BiInTe (Pbam), (110) slab, from the bulk band edges / ML-HSE06 / ionization potential 5.0 eV
Ca15CdCu6SiN14 (P-1), (010) slab, from the bulk band edges / ML-HSE06 / ionization potential 3.1 eV
BiMgSiS4 (P4/nnc), (100) slab, from the bulk band edges / ML-r²SCAN / ionization potential 6.6 eV
Li2ZnBe2O4 (Cm), (001) surface, from the bulk band edges / ML-HSE06 / ionization potential 6.0 eV
Gd2OSe2 (Pnma), (001) slab, from the bulk band edges / ML-HSE06 / ionization potential 6.5 eV
BiAlF6 (R-3), (01-12) slab, from the bulk band edges / ML-r²SCAN / ionization potential 9.1 eV
Zn2Mn(PO4)2 (P21/c), (100) slab, from the bulk band edges / ML-r²SCAN+U / ionization potential 7.2 eV
BaRhRuO6 (P312), (0001) slab, from the bulk band edges / ML-r²SCAN+rVV10 / ionization potential 3.2 eV
Bi7O5F11 (C2), (001) slab, from the bulk band edges / ML-HSE06 / ionization potential 7.5 eV
Ba3InN3 (Pnma), (101) slab, from the bulk band edges / ML-HSE06 / ionization potential 2.3 eV
Ca3InAs3 (Pnma), (011) slab, from the bulk band edges / ML-r²SCAN+rVV10 / ionization potential 3.2 eV
Y4Si3O12 (P-1), (01-2) slab, from the bulk band edges / ML-r²SCAN / ionization potential 7.1 eV
NiC2O5 (Cmcm), (100) slab, from the bulk band edges / ML-r²SCAN+U / ionization potential 7.5 eV
SrCa2P2 (P-3m1), (11-20) slab, from the bulk band edges / ML-HSE06 / ionization potential 4.0 eV
strontium telluride (SrTe) (Fm-3m), (110) slab, from the bulk band edges / ML-HSE06 / ionization potential 4.9 eV
sodium metasilicate (Na2SiO3) (P212121), (010) slab, from the bulk band edges / ML-HSE06 / ionization potential 6.0 eV
Mg5Zn5Ni2Te12 (C2/m), (10-1) surface, from the bulk band edges / ML-r²SCAN / ionization potential 5.1 eV
RbLiSe (Pnma), (011) surface, from the bulk band edges / ML-HSE06 / ionization potential 3.8 eV
Mg2HgO3 (Cc), (010) slab, from the bulk band edges / ML-r²SCAN / ionization potential 5.9 eV
SnGeSe4 (P-42c), (102) surface, from the bulk band edges / ML-HSE06 / ionization potential 6.3 eV
ZnScCrO4 (Imma), (121) slab, from the bulk band edges / ML-r²SCAN+U / ionization potential 5.7 eV
KRbIn2W4O16 (C2), (100) slab, from the bulk band edges / ML-r²SCAN / ionization potential 6.1 eV
ZrSiS4 (I41/amd), (110) slab, from the bulk band edges / ML-r²SCAN / ionization potential 6.7 eV
C10H8CoN8O2 (P-1), (10-1) slab, from the bulk band edges / ML-HSE06 / ionization potential 6.3 eV
C2H3TlS3 (P21/c), (001) slab, from the bulk band edges / ML-r²SCAN+rVV10 / ionization potential 5.3 eV
KScO2 (C2/c), (20-1) slab, from the bulk band edges / ML-HSE06 / ionization potential 4.9 eV
magnesium scandium sulfide (MgSc2S4) (Fd-3m), (110) slab, from the bulk band edges / ML-r²SCAN / ionization potential 6.4 eV
aluminum phosphate (AlPO4) (Pnma), (010) slab, from the bulk band edges / ML-HSE06 / ionization potential 10.0 eV
MgMnTeO6 (P312), (10-10) slab, from the bulk band edges / ML-r²SCAN / ionization potential 8.1 eV
SrZnP3O2N5 (P21/c), (10-2) slab, from the bulk band edges / ML-r²SCAN / ionization potential 5.7 eV
Cs2ZnSiTe3S (Cm), (001) slab, from the bulk band edges / ML-HSE06 / ionization potential 3.7 eV
CsMgScSe2S (P21/m), (11-1) slab, from the bulk band edges / ML-r²SCAN / ionization potential 4.8 eV